1. calcium pyrotantalate (Pbca): ML-r2SCAN meta-GGA predicted logarithmic volume derivative of the minimum direct bandgap -1.8 eV
2. Rb5Co2O4Br (I4mm): ML-r2SCAN meta-GGA predicted logarithmic volume derivative of the minimum direct bandgap -2.4 eV
3. Ca2GeF8 (C2/m): ML-r2SCAN meta-GGA predicted logarithmic volume derivative of the minimum direct bandgap -3.6 eV
4. Li4Sr3(PO4)3Cl (P-43n): ML-r2SCAN meta-GGA predicted logarithmic volume derivative of the minimum direct bandgap -5.2 eV
5. KCoO2 (R-3m): ML-r2SCAN+U predicted logarithmic volume derivative of the minimum direct bandgap -1.6 eV
6. K3Gd(BO3)2 (P2_1/c): ML-r2SCAN meta-GGA predicted logarithmic volume derivative of the minimum direct bandgap -5.3 eV
7. ZnMoTe4 (P2/c): ML-r2SCAN meta-GGA predicted logarithmic volume derivative of the minimum direct bandgap 1.1 eV
8. BaLa12Si15SnO48 (I-42m): ML-r2SCAN meta-GGA predicted logarithmic volume derivative of the minimum direct bandgap 1.0 eV
9. Ce8AsS4N7 (P1): ML-r2SCAN meta-GGA predicted logarithmic volume derivative of the minimum direct bandgap -0.7 eV
10. BaV13O18 (P1): ML-r2SCAN+U predicted logarithmic volume derivative of the minimum direct bandgap 0.5 eV
11. TiFe9Sn2P12O48 (P-1): ML-r2SCAN+U predicted logarithmic volume derivative of the minimum direct bandgap -0.1 eV
12. Gd2Cu(SO4)2(ONa)4 (P2_1/c): ML-r2SCAN meta-GGA predicted logarithmic volume derivative of the minimum direct bandgap -0.8 eV